Neural-network predictions for materials that may not exist

Crystal	Symmetry	System	Method	Remark	Result
RbTlCaBr6	P-31c, no. 163	-	ML-r2SCAN+rVV10	-	energy of formation -1.47 eV per atom
amorphous SiO2/HfO2 with an oxide layer of 75% Al and 25% Po	-	-	ML-r2SCAN meta-GGA	a learned potential made the glass; this method failed a lab check; the HfO2 is largely crystalline	threshold shift -0.397 V
Co5Ni3B4	Amm2	-	ML-r2SCAN meta-GGA	-	estimated band gap 0.00 eV
RbTl3O5	Pnma, no. 62	F(O)	ML-HSE06 hybrid DFT	further charges may be stable	transition level above valence band (+1/0) 1.33 eV
Zn0.3125Mg0.6875S0.875Se0.125–Al0.5In0.5P heterointerface, pseudomorphic on MgS0.875Se0.125(001)	-	-	ML-HSE06+SOC	this method failed a lab check	hole barrier from the first layer into the second -1.33 eV
Li4AuF7	F-43m, no. 216	-	ML-r2SCAN meta-GGA	-	hole mass 8.6 m_e
(Sc2O3)0.61(Ta2O5)0.39 glass	-	-	ML-r2SCAN+rVV10	a learned potential made the glass	Young's modulus 122 GPa
Ga0.25In0.75P–GaAs heterointerface, pseudomorphic on GaAs(110)	-	-	ML-HSE06+SOC	this method failed a lab check	hole barrier from the first layer into the second -0.32 eV
Tc8GeY	Amm2, no. 38	-	ML-r2SCAN meta-GGA	-	estimated band gap 0.00 eV
PtZnSn	F-43m, no. 216	V(Zn)^0, zinc-rich environment	ML-r2SCAN meta-GGA	-	defect formation energy 1.16 eV
IrSn on Si(110), with segregated Zr	-	-	ML-r2SCAN with HSE06 band edges	this method failed a lab check	electron barrier 0.56 eV
GeWO4	C2/m	(001) surface	ML-r2SCAN meta-GGA	-	work function 5.01 eV
TiC/3C-SiC(110) stack	-	-	ML-r2SCAN meta-GGA	-	interface energy 2.25 J/m²
Sc3AlC3	P63/m, no. 176	-	ML-r2SCAN+rVV10	-	shear modulus 89 GPa
Ag2CdHfTe4	I-42m, no. 121	-	ML-r2SCAN+rVV10	-	mean lattice thermal conductivity with one isotope of each element at 300 K by the Boltzmann equation in r2SCAN 0.65 W/(m K)
VCr2Mn	Immm, no. 71	-	ML-r2SCAN meta-GGA	-	plasma frequency 3.59 eV
La2Mg	Fd-3m	-	ML-r2SCAN meta-GGA	-	plasma frequency 2.62 eV
CaPtAu	Pnma, no. 62	Pt_Au + Au_Pt antisite pair, charge: 0	ML-r2SCAN meta-GGA	-	energy to exchange two nearby atoms 0.47 eV
C12H12O6P2	P1, no. 1	-	ML-HSE06 hybrid DFT	-	electronic permittivity 2.76
MgAl24Pt7	Pnnm, no. 58	-	ML-r2SCAN meta-GGA	-	resistivity at 300 K 28.2 μΩ cm
SrMoO4(001) (I41/a)/CdZnTe2(001) (P-4m2) [zincblende (100)] interface, fit 4	-	-	ML-r2SCAN+rVV10	this method failed a lab check	work of separation 0.45 J/m²
V3Si on 6H-SiC(000-1)	-	-	ML-r2SCAN with HSE06 band edges	this method failed a lab check	electron barrier 1.05 eV
C8H5ClN4	P21/c, no. 14	-	ML-r2SCAN+rVV10	-	hole mass 5.9 m_e
BiBO	P21/c, no. 14	Pb(Bi)	ML-HSE06 hybrid DFT	further charges may be stable	transition level above valence band (0/-1) 0.91 eV